These calculated values have been blurred a little, so none is exact.

Estimated unrelaxed work of separation for a-ZrO2 with a CoIn metal gate (remark: a learned potential made the glass) (approximate DFT (r2SCAN)): about 0.56 J/m².
Going by approximate DFT (r2SCAN), the unrelaxed work of separation for Co3Pt on amorphous SiO2 (remark: a learned potential made the glass) should be 0.6 J/m².
Question: For Cd on amorphous SiO2 (remark: a learned potential made the glass), what is the unrelaxed work of separation in approximate DFT (r2SCAN)? Answer: about 0.12 J/m².
Evaluating the unrelaxed work of separation for a-Al2O3 with a Ni3Ru metal gate (remark: a learned potential made the glass) with approximate DFT (r2SCAN) gives 1.33 J/m².
Modelling the 1L MoS2/Tl(0001) interface with approximate r²SCAN+rVV10, one finds that the unrelaxed work of separation is about 0.56 J/m².
